Values estimated by a neural network for known or invented materials (not simulated directly).

Tl2Mo3O9(ReO3) (space group P4/m); ML-DFT (r2SCAN); static dielectric constant: 16.6
Hf8Sn(CN2)3N10 (space group P-3m1, No. 164); ML-r2SCANh; static dielectric constant: 22.0
C10H14N2O4 (space group P-1); ML-hybrid DFT (HSE06); static dielectric constant: 3.97
Ba6V2GaI3O18 (space group R3m, No. 160); ML-r2SCAN+U and HSE06; static dielectric constant: 17.0
BaMgCoF6 (space group C2/c, No. 15); ML-r2SCAN+U and HSE06; static dielectric constant: 7.1
Er2Te2PbSe2 (space group Fdd2, No. 43); ML-hybrid DFT (HSE06); static dielectric constant: 31.4
Bi2Si4O11 (space group P42/m, No. 84); ML-DFT (r2SCAN); static dielectric constant: 7.0
TaNbZnTe3O3 (space group Pbcn); ML-r2SCANh; static dielectric constant: 19.4
Ga2Si3O8 (space group P-1); ML-DFT (r2SCAN); static dielectric constant: 6.21
Bi3SbTe6 (space group P21/m); ML-r2SCAN and r2SCAN+rVV10; static dielectric constant: 57.1
BeSiSbP (space group Cc, No. 9); ML-DFT (r2SCAN); static dielectric constant: 11.8
SrYCuS3 (space group Cmcm); ML-r2SCANh; static dielectric constant: 13.7
Cd2Ni3N10O30 (space group P42/n); ML-r2SCAN+U, with HSE06's ε∞; static dielectric constant: 5.48
LaEuCuTiO6 (space group P-1, No. 2); ML-r2SCAN+U, with HSE06's ε∞; static dielectric constant: 36.0
NaHoF4 (sodium holmium fluoride) (space group I41/a, No. 88); ML-DFT (r2SCAN); static dielectric constant: 9.2
BaCaCrF7 (space group P2/c, No. 13); ML-r2SCAN+U and HSE06; static dielectric constant: 8.4
Fr2GeB4O9 (space group C2, No. 5); ML-DFT (r2SCAN); static dielectric constant: 6.42
Mg4Te3S (space group R3m, No. 160); ML-r2SCAN and r2SCAN+rVV10; static dielectric constant: 7.2
ZnAlAsTe (space group R3m, No. 160); ML-DFT (r2SCAN); static dielectric constant: 10.6
Ba2PaAmO6 (space group Pc, No. 7); ML-DFT (r2SCAN); static dielectric constant: 23.7
Mg2Ta2As2P2O17 (space group P-1); ML-DFT (r2SCAN); static dielectric constant: 11.6
Tl2HgSe2 (space group Pbam); ML-r2SCAN and r2SCAN+rVV10; static dielectric constant: 29.2
Te2O3F2 (space group P-1, No. 2); ML-r2SCAN and r2SCAN+rVV10; static dielectric constant: 15.9
ZrTi2O5 (space group C2/c, No. 15); ML-r2SCAN+U, with HSE06's ε∞; static dielectric constant: 22.6
TlCeSiO4 (space group P21, No. 4); ML-r2SCAN+rVV10 and HSE06; static dielectric constant: 15.5
V3Zn2AuO10 (space group P21/c); ML-r2SCAN+U and HSE06; static dielectric constant: 9.5
HgAu2TaS4 (space group C2/c); ML-HSEsol; static dielectric constant: 9.9
Ti(OH)4 (space group Cm); ML-r2SCAN+U, with HSE06's ε∞; static dielectric constant: 12.0
Sr2Sn3O8 (space group Cmc21, No. 36); ML-DFT (r2SCAN); static dielectric constant: 9.7
Ca2CdSb2 (space group Cmc21, No. 36); ML-DFT (r2SCAN); static dielectric constant: 19.3
Ba3Cu2O5 (space group P-1); ML-r2SCAN and HSE06; static dielectric constant: 14.8
BaZrF6 (barium hexafluorozirconate) (space group R-3, No. 148); ML-r2SCAN and HSE06; static dielectric constant: 10.4